## K2PbHgO4 in P2/m
ML-DFT (r2SCAN) results
electron effective mass: 0.35 m_e

## VTc(111) on top of Ga2S3(010)
ML-r2SCAN+rVV10 with HSE06 band edges results
remark: this method failed a lab check
electron barrier: 1.22 eV

## Nb3Cu2Ag2 in Fmmm
ML-DFT (r2SCAN) results
shear modulus: 46.5 GPa

## Ti3Al4Fe6Ag6P2 in Immm
ML-DFT (r2SCAN) results
plasma frequency: 2.23 eV

## a-Si18Al16.2Ti1.8O64
ML-r2SCAN+rVV10 results
remark: a learned potential made the glass
density: 2.63 g/cm³

## RbAl2TlS6 in Pbcm
ML-DFT (r2SCAN) results
remark: without LO-TO splitting
highest zone-center phonon: 536 cm-1

## Gd2Mo4O15 in P2_1/c, point defect V_O (q = 0), μ_O at the O-rich limit
ML-DFT (r2SCAN) results
formation energy: 4.17 eV

## CaTh3Tl3Ag5S11 in Cc
ML-DFT (r2SCAN) results
electron effective mass: 1.40 m_e

## In4SnS4 in P-421c
ML-r2SCAN+rVV10 results
remark: without LO-TO splitting
highest zone-center phonon: 309 cm-1

## junction between Al0.125Ga0.875As0.625P0.375 and AlAs1−xPx (x = 0.4375) on GaP(001)
ML-HSE06 + SOC results
remark: this method failed a lab check
electron barrier from the first layer into the second: -0.52 eV

## niobium metal in P6_3/mmc, dilute-limit Ge incorporation
ML-DFT (r2SCAN) results
heat of solution from its element: -1.12 eV

## a-Si–Ti–O–N (33.31 at.% Si, 0.68 at.% Ti, 62.05 at.% O and 3.96 at.% N)
an ML model of a learned potential results
density: 2.24 g/cm³

## C14H20Cl2N4O4 in P-1
ML-r2SCAN+rVV10 results
electron effective mass: 6.0 m_e

## junction between KTaxNb1−xO3 (x = 0.5) and NaSbO3 on AgNbO3(001)
an ML model of a dielectric-dependent hybrid + SOC results
remark: this method failed a lab check
electron barrier from the first layer into the second: -0.76 eV

## Mg4Ta2O9(0001) with a Sb2Te2Se(0001) overlayer
ML-r2SCAN+rVV10 with HSE06 band edges results
valence offset (film less substrate): 1.61 eV

## a-Ge19.5Al13.6Zn3.7O63.2
ML-r2SCAN+rVV10 results
remark: a learned potential made the glass
density: 3.99 g/cm³

## Mg-ended cubic perovskite-type KMgF3(001) covered by CuPd(110)
ML-r2SCAN+rVV10 results
remark: this method failed a lab check
work of separation: 0.60 J/m²

## junction between AlAs1−xSbx (x = 0.375) and AlxGa1−xSb (x = 0.8125) on InAs(001)
ML-HSE06 + SOC results
remark: this method failed a lab check
hole barrier from the first layer into the second: -0.30 eV

## Y3AgAl in Cmcm
ML-DFT (r2SCAN) results
plasma frequency: 2.38 eV

## La3GdS in Pm-3m, (221) surface
ML-r2SCAN+rVV10 results
work function: 2.97 eV

## a-Zn29.9Sn13.4O56.7
ML-r2SCAN+rVV10 results
remark: a learned potential made the glass
density: 6.06 g/cm³

## Ti5Al2C3(0001) on TiSi2(111) (Fddd)
ML-r2SCAN+rVV10 results
remark: this method failed a lab check
work of separation: 3.93 J/m²

## Fe8Co2Ga in C2/m
ML-DFT (r2SCAN) results
plasma frequency: 5.16 eV

## Pmmn Cu3Al(001) on P-4m2 HgCdTe2(100) [zincblende (110)]
ML-r2SCAN+rVV10 results
remark: this method failed a lab check
work of separation: 1.06 J/m²

## Pm-3m MgPd(100) on R-3m CaCN2(01-12)
ML-r2SCAN+rVV10 results
remark: this method failed a lab check
work of separation: 0.84 J/m²

## hafnium zirconate in P2_1, point defect H_i, growth conditions giving the lowest defect formation energy
ML-r2SCAN with HSE06 band edges results
remark: further charges may be stable
formation energy with Fermi level in mid gap: 1.01 eV

## a-Si–Mg–O–N (37.1 at.% Si, 2 at.% Mg, 30.5 at.% O and 30.5 at.% N)
ML-r2SCAN+rVV10 results
remark: a learned potential made the glass
formation energy: -1.91 eV/atom

## Sr2NiSO6 in P2_1/c
ML-DFT (r2SCAN) results
electron effective mass: 4.2 m_e

## Ti4Ho15Zn in P4/mmm
ML-DFT (r2SCAN) results
plasma frequency: 1.73 eV

## junction between KTaxNb1−xO3 (x = 0.25) and PbTiO3 on KTaO3(001)
an ML model of a dielectric-dependent hybrid + SOC results
remark: this method failed a lab check
electron barrier from the first layer into the second: 0.39 eV

## Y5Zn2Ga in I4/mcm
ML-DFT (r2SCAN) results
plasma frequency: 1.90 eV

## PtZn2 in Cmmm, (131)-oriented surface
ML-RPBE results
adsorption energy of H by RPBE: -0.15 eV